Estimated by a model fitted to DFT

K_Si–V_Si in 4H-SiC (P6₃mc, no. 186) was studied in surrogate DFT-HSE06, where its pairing energy ((K_Si-V_Si)′ from K_Si′ + V_Si×, energy cost of separating the pair) equals 2.82 eV. Cd on Hf's site next to Sc on Hf's site in monoclinic HfO2 (P21/c) was studied in ML-estimated DFT-HSE06, where its pairing energy (Fermi level at the host's own trapped hole's level, energy cost of separating the pair) equals 0.52 eV.